{"formula": "O3 Rb2 Sn2", "sg": "C2/c, no. 15", "xc": "ML-r2SCAN+rVV10", "remark": "without LO-TO splitting", "ω_max(Γ) [cm^-1]": 661}
{"formula": "F1 O7 Pb5", "sg": "R3m, no. 160", "xc": "ML-r2SCAN+U", "remark": "without LO-TO splitting", "ω_max(Γ) [cm^-1]": 592}
{"formula": "Al1 Ba7 Bi1 S6 Te4", "sg": "C2/c, no. 15", "xc": "ML-r2SCAN+rVV10", "remark": "without LO-TO splitting", "ω_max(Γ) [cm^-1]": 407}
{"formula": "Fe1 Ge5 Hf6 Ni1", "sg": "P3m1, no. 156", "xc": "ML-DFT-r2SCAN", "remark": "without LO-TO splitting", "ω_max(Γ) [cm^-1]": 281}
{"formula": "Mg3Si6P8", "sg": "P4332", "xc": "ML-DFT-r2SCAN", "remark": "without LO-TO splitting", "ω_max(Γ) [cm^-1]": 529}
{"formula": "Dy3Zr3Sc10N10", "sg": "P-42m", "xc": "ML-DFT-r2SCAN", "remark": "without LO-TO splitting", "ω_max(Γ) [cm^-1]": 574}
{"formula": "Pb3 S9 Ti2 Zr1", "sg": "Pmm2, no. 25", "xc": "ML-DFT-r2SCAN", "remark": "without LO-TO splitting", "ω_max(Γ) [cm^-1]": 390}
{"formula": "La1 N2 Y1", "sg": "P3_121, no. 152", "xc": "ML-DFT-r2SCAN", "remark": "without LO-TO splitting", "ω_max(Γ) [cm^-1]": 584}
{"formula": "Al5 Dy3 O12", "sg": "Ia-3d, no. 230", "xc": "ML-DFT-r2SCAN", "remark": "without LO-TO splitting", "ω_max(Γ) [cm^-1]": 864}
{"formula": "ordered Al0.5In0.5S", "sg": "R-3m, no. 166", "xc": "ML-DFT-PBEsol", "remark": "without LO-TO splitting", "ω_max(Γ) [cm^-1]": 411}
{"formula": "ordered GaSe0.5S0.5", "sg": "P6_3mc, no. 186", "xc": "ML-DFT-r2SCAN", "remark": "without LO-TO splitting", "ω_max(Γ) [cm^-1]": 352}
{"formula": "ordered AgGaTe1.5S0.5", "sg": "C2, no. 5", "xc": "ML-r2SCAN+rVV10", "remark": "without LO-TO splitting", "ω_max(Γ) [cm^-1]": 323}
{"formula": "Co1 Ge1 S1 Se6 Si4", "sg": "P3, no. 143", "xc": "ML-r2SCAN+rVV10", "remark": "without LO-TO splitting", "ω_max(Γ) [cm^-1]": 531}
{"formula": "C3 Cu2 Li5", "sg": "R-3m, no. 166", "xc": "ML-DFT-r2SCAN", "remark": "without LO-TO splitting", "ω_max(Γ) [cm^-1]": 1558}
{"formula": "Ag1 Bi2 O6 Ta1", "sg": "R-3c, no. 167", "xc": "ML-r2SCANh", "remark": "without LO-TO splitting", "ω_max(Γ) [cm^-1]": 786}
{"formula": "Fe4 P3", "sg": "C2/m, no. 12", "xc": "ML-r2SCAN+rVV10", "remark": "without LO-TO splitting", "ω_max(Γ) [cm^-1]": 448}